Learned estimates of DFT results.

Task: estimate the ML-r2SCAN+rVV10 with HSE06 band edges result for Pm-3m Sr3SnO(110) on I-42d AgGaS2(110) (remark: this method failed a lab check).
Answer: n-type barrier height 0.50 eV

Q: What does ML-r2SCAN+rVV10 with HSE06 band edges give for a film of NbP(001) on CaTiO3(010) (remark: this method failed a lab check)?
A: The n-type barrier height is 0.40 eV.

Q: What does ML-r2SCAN+rVV10 with HSE06 band edges give for a film of Cr3Si(110) on SrTiO3(100) (remark: this method failed a lab check)?
A: The n-type barrier height is 0.34 eV.

Task: estimate the ML-r2SCAN+rVV10 with HSE06 band edges result for a film of LaRh(010) on BaWO4(001) (remark: this method failed a lab check).
Answer: n-type barrier height 1.00 eV

Q: What does ML-r2SCAN+rVV10 with HSE06 band edges give for a film of WC(10-10) on B4C(010) (remark: this method failed a lab check)?
A: The n-type barrier height is 2.09 eV.

Task: estimate the ML-r2SCAN+rVV10 with HSE06 band edges result for a film of YGe(010) on CaMg2N2(0001) (remark: this method failed a lab check).
Answer: n-type barrier height 1.38 eV

Task: estimate the ML-r2SCAN+rVV10 with HSE06 band edges result for a film of NiAl(111) on V2O5(001) (remark: this method failed a lab check).
Answer: n-type barrier height 0.24 eV

Task: estimate the ML-r2SCAN+rVV10 with HSE06 band edges result for Pnma TiSi(001) on Fm-3m RbBr(100) (remark: this method failed a lab check).
Answer: n-type barrier height 1.36 eV

Q: What does ML-r2SCAN+rVV10 with HSE06 band edges give for a film of TiW(110) [bcc (110)] on Cu3VS4(110) (remark: this method failed a lab check)?
A: The n-type barrier height is 0.59 eV.

Task: estimate the ML-r2SCAN+rVV10 with HSE06 band edges result for a film of PtSn(10-11) on PbSe(100) (remark: this method failed a lab check).
Answer: n-type barrier height -0.06 eV

Task: estimate the ML-r2SCAN+rVV10 with HSE06 band edges result for a film of MnPt(110) on Si(100) (remark: this method failed a lab check).
Answer: n-type barrier height 0.65 eV

Task: estimate the ML-r2SCAN+rVV10 with HSE06 band edges result for a film of TiN(100) on CdCN2(11-20) (remark: this method failed a lab check).
Answer: n-type barrier height 1.20 eV

Q: What does ML-r2SCAN+rVV10 with HSE06 band edges give for a film of Ta(100) on BeO(11-20) (remark: this method failed a lab check)?
A: The n-type barrier height is 4.34 eV.

Q: What does ML-r2SCAN+rVV10 with HSE06 band edges give for a film of ZrB2(11-20) on HgCdTe2(001) [zincblende (100)] (remark: this method failed a lab check)?
A: The n-type barrier height is -0.23 eV.

Task: estimate the ML-r2SCAN+rVV10 with HSE06 band edges result for a film of Mo2B(001) on AgYTe2(001) (remark: this method failed a lab check).
Answer: n-type barrier height 0.34 eV

Q: What does ML-r2SCAN+rVV10 with HSE06 band edges give for a film of ScS(100) on BaNiO3(10-10) (remark: this method failed a lab check)?
A: The n-type barrier height is 0.56 eV.

Task: estimate the ML-r2SCAN+rVV10 with HSE06 band edges result for Pm-3m TbZn(111) on P63/mmc Li3P(0001) (remark: this method failed a lab check; 4f levels left out).
Answer: n-type barrier height -0.17 eV

Task: estimate the ML-r2SCAN+rVV10 with HSE06 band edges result for Immm Nb3B4(001) on I4/mmm Sr3Ti2O7(001) (remark: this method failed a lab check).
Answer: n-type barrier height -0.03 eV

Task: estimate the ML-r2SCAN+rVV10 with HSE06 band edges result for a film of PtGe2(101) on AlN(10-10) (remark: this method failed a lab check).
Answer: n-type barrier height 2.97 eV

Task: estimate the ML-r2SCAN+rVV10 with HSE06 band edges result for Fm-3m InTe(100) on Pnma BaCu2S2(001) (remark: this method failed a lab check).
Answer: n-type barrier height 1.43 eV

Task: estimate the ML-r2SCAN+rVV10 with HSE06 band edges result for a film of AuSn(10-10) on TiO2(100) (P42/mnm) (remark: this method failed a lab check).
Answer: n-type barrier height 0.41 eV

Task: estimate the ML-r2SCAN+rVV10 with HSE06 band edges result for a film of ZrTe(10-10) on TiCoSb(110) (remark: this method failed a lab check).
Answer: n-type barrier height 0.58 eV

Task: estimate the ML-r2SCAN+rVV10 with HSE06 band edges result for Fd-3m ZrMo2(110) on Pnma GeSe(100) (remark: this method failed a lab check).
Answer: n-type barrier height 0.41 eV

Task: estimate the ML-r2SCAN+rVV10 with HSE06 band edges result for a film of WN(0001) on PbTi3O7(100), lattice match 2 (remark: this method failed a lab check).
Answer: n-type barrier height 0.66 eV